ML-r²SCAN gives melt-quenched amorphous Se₆₁Sb₂₈Ge₁₁ (remark: a learned potential made the glass) a DC dielectric constant of 18.4. ML-r²SCAN predicts that melt-quenched amorphous Si₀.₆₉B₀.₂₅P₀.₀₆O₁.₄₁N₀.₃₃ (remark: a learned potential made the glass) has a DC dielectric constant of 4.28. ML-r²SCAN gives melt-quenched amorphous Nb₂O₅-HfO₂-TeO₂ (molar ratio 40.8:49.3:9.9) (remark: a learned potential made the glass) a DC dielectric constant of 20.2. ML-r²SCAN gives melt-quenched amorphous GeO₂-ZrO₂ (26 mol% ZrO₂, balance GeO₂) (remark: a learned potential made the glass) a DC dielectric constant of 9.1. ML-r²SCAN gives melt-quenched amorphous Bi₂O₃-Nb₂O₅-TiO₂ (molar ratio 48.7:28.3:23) (remark: a learned potential made the glass) a DC dielectric constant of 29.2. ML-r²SCAN gives melt-quenched amorphous Ta₀.₈₂Si₀.₁₈O₁.₀₁N₀.₉₃ (remark: a learned potential made the glass) a DC dielectric constant of 21.0. ML-r²SCAN gives melt-quenched amorphous Te₄₄Ge₃₂Ag₁₄Si₁₀ (remark: a learned potential made the glass) a DC dielectric constant of 27.2. ML-r²SCAN gives amorphous Ti41Sr33Al26 oxide (remark: a learned potential made the glass) a DC dielectric constant of 14.2. ML-r²SCAN predicts that melt-quenched amorphous Si₀.₅₈H₀.₄₂ (density 1.896 g/cm³) (remark: a learned potential made the glass) has a DC dielectric constant of 10.0. ML-r²SCAN predicts that melt-quenched amorphous La₂O₃-SiO₂ (27.6 mol% SiO₂, balance La₂O₃) (remark: a learned potential made the glass) has a DC dielectric constant of 23.2. ML-r²SCAN predicts that melt-quenched amorphous Sb₄₃As₂₉S₂₈ (remark: a learned potential made the glass) has a DC dielectric constant of 27.4. ML-r²SCAN predicts that melt-quenched amorphous La₂O₃-HfO₂-Li₂O (molar ratio 40.6:55.1:4.3) (remark: a learned potential made the glass) has a DC dielectric constant of 22.8. ML-r²SCAN gives melt-quenched amorphous ZnO-SiO₂-WO₃ (molar ratio 49:34:17) (remark: a learned potential made the glass) a DC dielectric constant of 8.6. ML-r²SCAN predicts that melt-quenched amorphous Te₅₃Zr₂₉P₁₈ (remark: a learned potential made the glass) has a DC dielectric constant of 23.3. ML-r²SCAN gives melt-quenched amorphous Si₀.₆₂Sr₀.₂₂Mg₀.₁₆O₀.₇₁N₀.₆₁ (remark: a learned potential made the glass) a DC dielectric constant of 9.5. ML-r²SCAN predicts that melt-quenched amorphous MgO-ZrO₂-GeO₂ (molar ratio 57:22:21) (remark: a learned potential made the glass) has a DC dielectric constant of 13.0. ML-r²SCAN predicts that melt-quenched amorphous Nb₀.₅₄Si₀.₄₆O₁.₉₅N₀.₂₂ (remark: a learned potential made the glass) has a DC dielectric constant of 11.4. ML-r²SCAN gives melt-quenched amorphous Ga₇₀Te₁₆S₁₄ (remark: a learned potential made the glass) a DC dielectric constant of 20.3. ML-r²SCAN gives melt-quenched amorphous Se₄₃Ge₃₁Te₂₁As₅ (remark: a learned potential made the glass) a DC dielectric constant of 13.2. ML-r²SCAN gives melt-quenched amorphous ZnO-GeO₂-SnO₂ (molar ratio 57:27:16) (remark: a learned potential made the glass) a DC dielectric constant of 12.1. ML-r²SCAN gives amorphous Pd61Si19W20 oxide (remark: a learned potential made the glass) a DC dielectric constant of 12.2. ML-r²SCAN gives amorphous Ag27S45Se28 (remark: a learned potential made the glass) a DC dielectric constant of 17.7. ML-r²SCAN predicts that melt-quenched amorphous GeO₂-ZnO (molar ratio 66:34) (remark: a learned potential made the glass) has a DC dielectric constant of 9.1. ML-r²SCAN predicts that melt-quenched amorphous ZrO₂-TiO₂ (26 mol% TiO₂, balance ZrO₂) (remark: a learned potential made the glass) has a DC dielectric constant of 25.2. ML-r²SCAN predicts that amorphous Hf36Zr35Ni29 oxide (remark: a learned potential made the glass) has a DC dielectric constant of 20.1. ML-r²SCAN predicts that amorphous Hf72Ta22Zr6 oxide (remark: a learned potential made the glass) has a DC dielectric constant of 19.6. ML-r²SCAN predicts that melt-quenched amorphous Si₀.₈₅Zr₀.₁₅O₀.₈₄N₀.₇₇ (remark: a learned potential made the glass) has a DC dielectric constant of 8.2. ML-r²SCAN predicts that melt-quenched amorphous Se₅₂Li₃₃In₁₅ (remark: a learned potential made the glass) has a DC dielectric constant of 13.1. ML-r²SCAN predicts that melt-quenched amorphous N₃₃Si₆₇ (density 2.270 g/cm³) (remark: a learned potential made the glass) has a DC dielectric constant of 12.3. ML-r²SCAN predicts that melt-quenched amorphous Ta₂O₅-SiO₂-Y₂O₃ (molar ratio 57.6:30.5:11.9) (remark: a learned potential made the glass) has a DC dielectric constant of 14.7. ML-r²SCAN gives melt-quenched amorphous ZnO-SiO₂-Al₂O₃ (molar ratio 54:40.2:5.8) (remark: a learned potential made the glass) a DC dielectric constant of 8.2. ML-r²SCAN gives melt-quenched amorphous Hf₀.₇₉Al₀.₁₃Zr₀.₀₈O₁.₇₇N₀.₁₁ (remark: a learned potential made the glass) a DC dielectric constant of 19.1.